Every entry in this file is a machine-learned estimate of what the listed functional would return, not a calculated or measured result. Some random noise has been added.

ML-hybrid DFT (HSE06) puts the binding energy (positive if bound) for neutral defects for the vacancy-Mo pair (VSr–MoSr) in antiferrodistortive strontium titanate at 3.1 eV.
Result for a complex of an O-site vacancy and Pd at an interstitial site in rutile SnO₂ (P4₂/mnm), ML-hybrid DFT (HSE06) level, Eb for neutral defects (energy released on pairing): 2.71 eV.
According to ML-DFT (r2SCAN), the interfacial segregation energy for carbon on the Si sublattice sitting between the yttrium film and the SiGe (001) surface (remark: an idealized interface) equals -0.41 eV.
Our ML-DFT (r2SCAN) estimate of the relaxed adhesion energy (work per area to split the interface, minimized over which surface keeps the impurity) for the iridium (111)/zirconia (111) (baddeleyite structure) junction incorporating carbon impurities at 1.1e15 cm⁻² (remark: not checked against measurements) is about 0.51 J m-2.
Question: For interstitial nitrogen added to the CV cluster in silicon-I, what is the interstitial detachment energy (cost of moving the added interstitial far from the cluster, all species neutral) in ML-hybrid DFT (HSE06)? Answer: 4.2 eV.
We consider the La_C–Na_C center in diamond (C), for which the ML-hybrid DFT (HSE06) complex binding energy (energy released on pairing) for neutral defects is 5.64 eV.
Entry for an overlayer of chromium (110) on B-terminated scandium diboride (11-21) (aluminium diboride type) with silicon at a dose of 9.5e14 cm^-2 at the buried interface (remark: this method has passed no lab check, and failed one on pairs that react): ML-r2SCAN+rVV10 relaxed film-substrate work of separation = 3.0 J m-2.
The value we adopt for the ML-DFT (r2SCAN) impurity-modified work of separation of the Al3Sc (111)/titanium disilicide (111) (C49 structure) boundary decorated with 0.56 ML of nitrogen (remark: not checked against measurements) is 1.0 J m-2.
